Rough figures, taken from calculations and perturbed at random.

According to approximate r2SCAN+rVV10, the interfacial work of separation for R-3c Ga2O3(0001) on F-43m AlSb(111)B equals about 1.70 J/m^2.
As for R-3 CaPdF6(01-12) on Pna21 ZnGeN2(010), the valence band offset of CaPdF6 with respect to ZnGeN2 with approximate r2SCAN+rVV10 with HSE06 band edges comes out at about -2.6 eV.
The approximate HSE06 + SOC data give the ΔΦ_Bn for Sb for Si in plane 4 (site 3, with 4 Si as neighbours) at a contact of amorphous Ni0.50Si0.50 on Si, sample 4 as -0.99 eV.
At the approximate HSE level, the E_m (3D) for Mg_i diffusion in zinc-blende GaP (F-43m, #216, doubly positive) is 1.0 eV.
Checked the approximate r2SCAN+rVV10 with HSE06 band edges conduction band offset of GaGeTe with respect to In2Se3-oct for the GaGeTe/In2Se3-oct vdW heterojunction (remark: unreliable, as it has next to no gap) and got about 0.89 eV.
The table lists the approximate r2SCAN+rVV10 with HSE06 band edges valence band offset of Bi2O2Te with respect to InSe for a film of Bi2O2Te(101) (I4/mmm) on InSe(0001) (P-6m2) as 0.8 eV.
The entry for Al substituting for Ga or In at the In0.25Ga0.75As/GaAs(001) interface (impurity sheet density 1.56×10¹⁴ cm⁻²) records the approximate HSE energy to transfer the dopant from the In0.25Ga0.75As interior to the interface as 0.01 eV.
Here the ΔΦ_Bn for Sn substituting for Si on the film side of the interface between Si and amorphous Ti0.33Si0.67 (sample 3, site 1, 4-fold coordinated by Si) is given by approximate r2SCAN (VASP, relaxed, force limit: 0.01, spin orbit: False) as 0.06 eV.
According to approximate HSE06 + SOC, the conduction band offset of InAs0.375P0.5Sb0.125 with respect to In0.3125Al0.6875As0.5625Sb0.4375 for the In0.3125Al0.6875As0.5625Sb0.4375–InAs0.375P0.5Sb0.125 heterointerface, (001) orientation, at the in-plane lattice constant of GaSb equals -0.69 eV.
Evaluating the (−/2−) level relative to the valence band maximum for the (C_Si–V_N) defect complex in beta-Si3N4 (remark: C_Si–v_N can rearrange into a lower defect) with approximate PBE0 gives 4.01 eV.
Within the approximate r²SCAN approximation, the metastable (−/2−) level relative to the valence band maximum for the (C_P–V_In) defect complex in zinc-blende InP (remark: C_P–v_In can rearrange into a lower defect) takes the value 0.63 eV.
Property: ΔE_seg per defect; system: a Σ5(310) grain boundary in copper with carbon segregated to interstitial site 1; approximate r2SCAN (VASP, on a learned potential's structure, cutoff ev: 450, mesh ang: 64) value: about -0.50 eV.
The entry for P for Si in plane 4 (site 2, with 1 Ge and 3 Si as neighbours) at a contact of amorphous Ti0.50(Si,Ge)0.50 on Si0.5Ge0.5, wide sample 3 records the approximate HSE06 (Ansatz, unrelaxed) E_seg relative to the bulk as about -0.89 eV.
Next is the (Ga_Ge–Sn_Ge) defect complex in α-Ge, where approximate HSE puts the E_bind for neutral defects (isolated defects minus complex) at about -0.3 eV.
Turning to the MgSe–Zn0.9375Mg0.0625Se0.25Te0.75 heterointerface, (001) orientation, at the in-plane lattice constant of InP, the approximate HSE06 + SOC valence band offset of MgSe with respect to Zn0.9375Mg0.0625Se0.25Te0.75 amounts to about -1.7 eV.
For the (Si_Hf–O_i) defect complex in ordered Hf0.5Zr0.5O2 (Pc, #7, ordered alloy), the approximate HSE E_bind for neutral defects (isolated defects minus complex) is 1.09 eV.
With the approximate r2SCAN+rVV10 with HSE06 band edges functional, the electron barrier height for a Ni3N(0001) (P6_322) contact on Bi2Se3(0001) (R-3m) (remark: this method failed a lab check: a barrier's change between two metals on one substrate) works out to about -0.53 eV.
Using approximate r²SCAN, we find that the (−/2−) level relative to the valence band maximum for the (Si_B–V_N) defect complex in BN (F-43m, #216) is 3.81 eV.
